ML-DFT-r2SCAN gives Ba$_{2}$Fe$_{2}$OS$_{2}$F$_{2}$ (I4/mmm) (calculated at 300 K) a lattice thermal conductivity without isotope scattering of 3 W m-1 K-1.

ML-DFT-r2SCAN gives Na$_{4}$Nd$_{3}$YS$_{8}$ (P1) (calculated at 300 K) a lattice thermal conductivity without isotope scattering of 2.0 W m-1 K-1.

ML-DFT-r2SCAN predicts that BaSrLuBiO$_{6}$ (P2$_{1}$) (temperature: 300) has an average lattice thermal conductivity κ$_{L}$ at 300 K without isotope scattering (Boltzmann transport equation, r2SCAN) of 2.2 W m-1 K-1.

ML-r2SCAN+U predicts that Sr$_{4}$ZrTiMn$_{2}$O$_{12}$ (P2$_{1}$) (calculated at 300 K) has a lattice thermal conductivity without isotope scattering of 4 W m-1 K-1.

ML-DFT-r2SCAN predicts that Na$_{9}$As$_{3}$Se$_{4}$S$_{8}$ (C222$_{1}$) (calculated at 300 K) has a lattice thermal conductivity without isotope scattering of 0.5 W m-1 K-1.

ML-DFT-r2SCAN gives SrZnO$_{2}$ (I$\bar{4}$2d) an average lattice thermal conductivity κ$_{L}$ at 300 K without isotope scattering (Boltzmann transport equation, r2SCAN) of 3.0 W m-1 K-1.

ML-DFT-r2SCAN gives Sm$_{2}$Sn$_{2}$O$_{7}$ (P2$_{1}$/c) (calculated at 300 K) a lattice thermal conductivity without isotope scattering of 2.6 W m-1 K-1.

ML-r2SCAN+U predicts that YbCoGaO$_{4}$ (R3m) (calculated at 300 K) has a lattice thermal conductivity without isotope scattering of 13 W m-1 K-1.

ML-DFT-r2SCAN gives Ce$_{2}$OS$_{2}$ (P2$_{1}$/c) (calculated at 300 K) a lattice thermal conductivity without isotope scattering of 2.7 W m-1 K-1.

ML-DFT-r2SCAN gives PbGe53 (F-43m) (at 300 K) a lattice thermal conductivity without isotope scattering of 11 W m-1 K-1.

ML-DFT-r2SCAN predicts that K$_{3}$NaPb$_{2}$Si$_{2}$ (P$\bar{4}$2c) has an average lattice thermal conductivity κ$_{L}$ at 300 K without isotope scattering (Boltzmann transport equation, r2SCAN) of 0.4 W m-1 K-1.

ML-DFT-r2SCAN gives HgBe$_{4}$Se$_{5}$ (R3m) (calculated at 300 K) a lattice thermal conductivity without isotope scattering of 8 W m-1 K-1.

ML-r2SCAN+rVV10 predicts that Lu2Sn2Te5 (P63mc) has an average lattice thermal conductivity κ$_{L}$ at 300 K without isotope scattering (Boltzmann transport equation, r2SCAN) of 1.2 W m-1 K-1.

ML-DFT-r2SCAN gives Cs2Rb13Bi4Pb12Au9 (Cm) (temperature: 300) an average lattice thermal conductivity κ$_{L}$ at 300 K without isotope scattering (Boltzmann transport equation, r2SCAN) of 0.25 W m-1 K-1.

ML-DFT-r2SCAN predicts that SrMgIn$_{2}$O$_{5}$ (Pnma) has an average lattice thermal conductivity κ$_{L}$ at 300 K without isotope scattering (Boltzmann transport equation, r2SCAN) of 3 W m-1 K-1.

ML-DFT-r2SCAN gives LiCuZnGeS$_{4}$ (I$\bar{4}$) (calculated at 300 K) a lattice thermal conductivity without isotope scattering of 8 W m-1 K-1.

ML-DFT-r2SCAN gives HfGe$_{2}$O$_{6}$ (P$\bar{1}$) an average lattice thermal conductivity κ$_{L}$ at 300 K without isotope scattering (Boltzmann transport equation, r2SCAN) of 6 W m-1 K-1.

ML-r2SCAN+U predicts that CoPO4 (Cmcm) (at 300 K) has a lattice thermal conductivity without isotope scattering of 15 W m-1 K-1.

ML-r2SCAN+rVV10 gives CuBe$_{2}$GaS$_{4}$ (I$\bar{4}$) an average lattice thermal conductivity κ$_{L}$ at 300 K without isotope scattering (Boltzmann transport equation, r2SCAN) of 19 W m-1 K-1.

ML-r2SCAN+rVV10 predicts that KLaCd$_{2}$Te$_{4}$ (P$\bar{3}$m1) has an average lattice thermal conductivity κ$_{L}$ at 300 K without isotope scattering (Boltzmann transport equation, r2SCAN) of 1.5 W m-1 K-1.

ML-DFT-r2SCAN gives TlLa$_{3}$O$_{6}$ (Cmc2$_{1}$) (calculated at 300 K) a lattice thermal conductivity without isotope scattering of 2.8 W m-1 K-1.

ML-DFT-r2SCAN gives CaMgF4 (C2/c) (at 300 K) a lattice thermal conductivity without isotope scattering of 4 W m-1 K-1.

ML-r2SCAN+rVV10 predicts that In$_{2}$SiTe (I$\bar{4}$2d) (temperature: 300) has an average lattice thermal conductivity κ$_{L}$ at 300 K without isotope scattering (Boltzmann transport equation, r2SCAN) of 6 W m-1 K-1.

ML-r2SCAN+U predicts that Ba$_{3}$Al$_{2}$WO$_{9}$ (P6$_{3}$mc) (calculated at 300 K) has a lattice thermal conductivity without isotope scattering of 4 W m-1 K-1.